Surrogate-model predictions

At the estimated HSE06 level, Ti on Hf's site next to interstitial Cu in monoclinic HfO2 [P21/c] shows a binding energy (positive if they attract) (Ti_Hf(-1) + Cu_i(+1) → Ti_Hf–Cu_i(0)) of 0.8 eV. At the ML-HSE06 level, a Se_C substitution next to a Cr_i interstitial in C [Fd-3m] shows a binding energy (positive if they attract) (Se_C(0) + Cr_i(+1) → Se_C–Cr_i(+1)) of 2.02 eV.